# Surrogate-model predictions

[ML-r²SCAN, quasi-harmonic to first order] Cs3Nb3V4Te3O28 (space group No. 164): direction-averaged linear expansion coefficient αL(300 K) computed with the r2SCAN functional = 8 ppm/°C
[ML-r²SCAN+U+rVV10] ZnCrO(AsO4) (space group No. 62): predicted band-gap energy = 2.2 eV
[ML-r²SCAN with HSE06's shift] amorphous Ni69Al31 oxide (remark: a learned potential made the glass; this method failed a lab check): predicted Tauc band gap = 4.2 eV
[ML-r²SCAN with HSE06 band edges] Ti3Au/GaN(0001) Schottky junction (remark: this method failed a lab check): φBn = 0.5 eV
[ML-r²SCAN+rVV10 with HSE06 band edges] CuAu(101) on MgGa2O4(001) (spinel structure): φBn = 1.9 eV
[ML-r²SCAN] MgPd8Sn2(001) (space group No. 71): electron work function = 4.6 eV
[ML-r²SCAN] CaScHfN3 (space group No. 44), neutral N vacancy (V_N), at the N-rich extreme: formation enthalpy = 3.2 eV
[ML-r²SCAN] Cd15GaSnBiTe18(01-12) (space group No. 160), from the bulk band edges: ionization potential (IP) = 4.9 eV